Approximate values: calculated results with some random noise added.

The approximate r2SCAN value of the shift of the band offsets (Si0.75Ge0.25 less Si) for Si0.75Ge0.25 on (001) Si with N substitution for either Ge or Si at the interface (1.69 × 10¹⁴ atoms per square centimeter) (remark: another sort of site lies lower; the alloy is an ordered stand-in; a nearly equal site gives another shift) is 0.07 eV.
Next is the Bi-on-Sb substitutional defect at the interface of InAs on (001)-oriented GaSb (1.33 × 10¹⁴ atoms per square centimeter), where approximate HSE06 puts the shift of the band offsets (InAs less GaSb) at about -0.01 eV.
The short answer is that the approximate HSE06 shift of the band offsets (Al0.25Ga0.75As less GaAs) for In in place of Al or Ga at the interface of Al0.25Ga0.75As on GaAs(001) (1.56×10¹⁴ per cm²) is about -0.01 eV.
System: C in place of Ge or Si at the interface of Ge on Si0.25Ge0.75(001) (1.59×10¹⁴ per cm²) (remark: the alloy is an ordered stand-in); functional: approximate r2SCAN; shift of the band offsets (Ge less Si0.25Ge0.75): about -0.01 eV.
Within approximate HSE06, the shift of the band offsets (In0.25Ga0.75As less GaAs) for a substitutional Al impurity (Ga or In site) at the In0.25Ga0.75As/GaAs(001) interface (1.56 × 10¹⁴ atoms per square centimeter) comes to about 0.0 eV.
According to approximate r2SCAN, the shift of the band offsets (Si0.5Ge0.5 less Si) for Si0.5Ge0.5 on (111) Si with Pb substitution for either Ge or Si at the interface (1.95 × 10¹⁴ atoms per square centimeter) (remark: the alloy is an ordered stand-in) equals about -0.02 eV.
Q: What is the approximate r2SCAN shift of the band offsets (GaAs less Ge) for the GaAs/Ge(110) heterojunction with S replacing an interfacial Ge atom (1.46 × 10¹⁴ atoms per square centimeter) (remark: another sort of site lies lower)? A: about 0.40 eV.
If approximate r2SCAN is used for B in place of Ga at the interface of InAs on GaSb(001) (0.66×10¹⁴ per cm²), the resulting shift of the band offsets (InAs less GaSb) is -0.01 eV.
The shift of the band offsets (In0.5Al0.5As less InP) obtained with approximate r2SCAN for a substitutional N impurity (As or P site) at the In0.5Al0.5As/InP(001) interface (1.43 × 10¹⁴ atoms per square centimeter) is about 0.0 eV.
Applied to a substitutional B impurity (Al or Ga site) at the Al0.5Ga0.5As/GaAs(001) interface (1.56 × 10¹⁴ atoms per square centimeter), approximate r2SCAN gives the shift of the band offsets (Al0.5Ga0.5As less GaAs) as -0.01 eV.
If approximate HSE06 is used for the GaP/Si(001) heterojunction with Mg replacing an interfacial Si atom (1.69 × 10¹⁴ atoms per square centimeter), the resulting shift of the band offsets (GaP less Si) is 0.5 eV.
